Machine-learning estimates, not calculations

hexagonal Mg(0001)/grossite CaAl<sub>4</sub>O<sub>7</sub>(110) was studied in ML-estimated r²SCAN+rVV10 (remark: this method failed a lab check: work of separation), where its work of separation W<sub>sep</sub> equals 1.4 J/m^2.
Pnma TiSi(001) on P-3m1 Hf2N2S(0001) was studied in ML-estimated r²SCAN+rVV10 (remark: this method failed a lab check: work of separation), where its work of separation W<sub>sep</sub> equals 2.3 J/m^2.
Nb(110) on TiSi(110) (FeB type) was studied in ML-estimated r²SCAN+rVV10 (remark: this method has passed no lab check, and failed one on pairs that react), where its work of separation W<sub>sep</sub> equals 3.5 J/m^2.
P4/mbm Mo3B2(201) on P6/mmm VB2(10-12) was studied in ML-estimated r²SCAN+rVV10, where its work of separation W<sub>sep</sub> equals 5 J/m^2.
tetragonal Ti<sub>5</sub>Se<sub>4</sub>(110)/fcc Th(100) was studied in ML-estimated r²SCAN+rVV10, where its work of separation W<sub>sep</sub> equals 1.7 J/m^2.
Within ML-estimated r²SCAN+rVV10, I4/mcm CuAl2(110) on Fddd RuAl2(001) (remark: this method failed a lab check: work of separation) is found to have a work of separation W<sub>sep</sub> of 3 J/m^2.
Within ML-estimated r²SCAN+rVV10, RuAl(110) on Ta-ended TaN(10−12) (tungsten carbide structure) (remark: this method has passed no lab check, and failed one on pairs that react) is found to have a work of separation W<sub>sep</sub> of 4.2 J/m^2.
P6/mmm ThNi2(10-10) on I4/mcm SrS2(100) was studied in ML-estimated r²SCAN+rVV10 (remark: this method failed a lab check: work of separation), where its work of separation W<sub>sep</sub> equals 3.1 J/m^2.
Within ML-estimated r²SCAN+rVV10, C15 ZrW<sub>2</sub>(110)/TiO<sub>2</sub>(101) [I4<sub>1</sub>/amd] (remark: this method failed a lab check: work of separation) is found to have a work of separation W<sub>sep</sub> of 2.3 J/m^2.
antifluorite K<sub>2</sub>S(110)/ferroelectric orthorhombic HfO<sub>2</sub>(100) was studied in ML-estimated r²SCAN+rVV10, where its work of separation W<sub>sep</sub> equals 0.9 J/m^2.
AlB2-type YSi<sub>2</sub>(11-20)/tetragonal TlInSe<sub>2</sub>(100) was studied in ML-estimated r²SCAN+rVV10 (remark: this method failed a lab check: work of separation), where its work of separation W<sub>sep</sub> equals 0.5 J/m^2.
tetragonal CuInSe<sub>2</sub>(101)/zircon-type ZrSiO<sub>4</sub>(100) was studied in ML-estimated r²SCAN+rVV10, where its work of separation W<sub>sep</sub> equals 0.4 J/m^2.
Pm-3n Mo3Si(110) on Fm-3m Pd(111) was studied in ML-estimated r²SCAN+rVV10, where its work of separation W<sub>sep</sub> equals 4.7 J/m^2.
Within ML-estimated r²SCAN+rVV10, cubic CoSi<sub>2</sub>(110)/FeB-type ZrGe(001) is found to have a work of separation W<sub>sep</sub> of 2.5 J/m^2.
hexagonal TaS<sub>2</sub>(0001)/rhombohedral B<sub>6</sub>P(0001) was studied in ML-estimated r²SCAN+rVV10 (remark: this method failed a lab check: work of separation), where its work of separation W<sub>sep</sub> equals 2.1 J/m^2.
Within ML-estimated r²SCAN+rVV10, tetragonal MoSi<sub>2</sub>(001)/cubic V<sub>3</sub>Sb(100) is found to have a work of separation W<sub>sep</sub> of 3.7 J/m^2.
CuAu(101) on WSi<sub>2</sub>(001) (molybdenum disilicide type) was studied in ML-estimated r²SCAN+rVV10 (remark: this method has passed no lab check, and failed one on pairs that react), where its work of separation W<sub>sep</sub> equals 2.8 J/m^2.
fcc Pb(110)/monoclinic TiS<sub>3</sub>(10-1) was studied in ML-estimated r²SCAN+rVV10 (remark: this method failed a lab check: work of separation), where its work of separation W<sub>sep</sub> equals 0.5 J/m^2.
Within ML-estimated r²SCAN+rVV10, WS2(0001) on a LiCoO2(0001) substrate is found to have a work of separation W<sub>sep</sub> of 0.5 J/m^2.
tetragonal W<sub>2</sub>B(101)/rock-salt MgO(100) was studied in ML-estimated r²SCAN+rVV10 (remark: this method failed a lab check: work of separation), where its work of separation W<sub>sep</sub> equals 1 J/m^2.
Within ML-estimated r²SCAN+rVV10, cubic YPd<sub>3</sub>(100)/cubic BaS(100) (remark: this method failed a lab check: work of separation) is found to have a work of separation W<sub>sep</sub> of 1.2 J/m^2.
Pm-3m Ti3AlC(110) on I4/mmm Ba2ZrS4(001) was studied in ML-estimated r²SCAN+rVV10 (remark: this method failed a lab check: work of separation), where its work of separation W<sub>sep</sub> equals 1.7 J/m^2.
cubic SrHg(100)/cubic ZnGa<sub>2</sub>O<sub>4</sub>(100) was studied in ML-estimated r²SCAN+rVV10 (remark: this method failed a lab check: work of separation), where its work of separation W<sub>sep</sub> equals 2.7 J/m^2.
tetragonal PbClF(001)/rhombohedral CuAlO<sub>2</sub>(01-12) was studied in ML-estimated r²SCAN+rVV10, where its work of separation W<sub>sep</sub> equals 0.5 J/m^2.